ML-r2SCAN+rVV10 gives Ba2HfS4(001) deposited on InSiTe3(0001) a shortest distance across of 3.55 Å.
ML-r²SCAN gives NdPt2Zn3 (P6/mmm) a Young's modulus of 131 GPa.
ML-r²SCAN gives Pt3Mg2Al2 (C2/m) an interband ε2 (2 eV) of 13.7.
ML-r²SCAN gives SrRu2Al9 (P6/mmm, #191) a Poisson ratio of 0.272.
ML-r²SCAN gives Zr6Mg5Al (Cmmm, #65) a least unscreened plasma energy over polarisations of 2.19 eV.
ML-r²SCAN gives Sr4SbAsO (I4mm, #107) (calculated at 300 K) a frequency below which heat is carried (50%) of 41.4 cm-1.
ML-r²SCAN gives Sr2VGe3Se2 (Pm, #6) a states at the Fermi level of 0.220 per eV per atom.
ML-r2SCAN+rVV10 predicts that WSeS (R3m, #160) (calculated at 300 K) has a median speed (heat carriers) of 2.81 km/s.
ML-r2SCAN + spin-orbit coupling gives C2H8TaCuO6P2 (P-1, #2) a r2SCAN gap with the coupling of 2.75 eV.
ML-r2SCAN+U and HSE06 predicts that TiCuO3 (Pca2_1, #29) has a reflectance below the gap of 0.163.
ML-r²SCAN gives MgZrPdCu (F-43m) a density of 7.10 g/cm³.
ML-r²SCAN gives Zr4RhBi2 (Cmcm, #63) an interband ε2 (5 eV) of 11.6.